Estimates, from a fitted model

# ML-estimated C12 [GPa]; ML-estimated volume per atom [Å³ per atom]
Fe<sub>0.17</sub>Co<sub>0.83</sub>: 160 11.28
LiCdF<sub>3</sub>: 48.1 11.72
Co<sub>0.98</sub>Mn<sub>0.02</sub>Ir<sub>7</sub>: 228 13.85
Nb9.63Co3.37: 121 16.10
Ar<sub>0.95</sub>Sn<sub>0.05</sub>: 2.54 36.1
Ru<sub>3</sub>Ge: 195 13.72
Pr4Si3 [I-43d]: 32.7 26.5
C<sub>0.8</sub>Si<sub>0.2</sub>: 123 8.12
LiCl<sub>0.5</sub>Br<sub>0.5</sub>: 21.5 19.21
Ti<sub>2</sub>Sc<sub>2</sub>O<sub>7</sub>: 125 11.09
Li3Zn6SbH8O6: 29.6 12.02
ScBr3: 9.3 30.5
HfSn<sub>2</sub>F<sub>12</sub>: 10.6 13.44
SnTe<sub>2</sub>: 25.4 31.5
F: 3.57 15.15
Ti<sub>3</sub>NiPd<sub>2</sub>N: 132 13.16